Output of a DFT surrogate for real and hypothetical materials (not first-principles results):

NaLi3O2 (Ibam) by ML-DFT (r2SCAN) → Debye temperature 721 K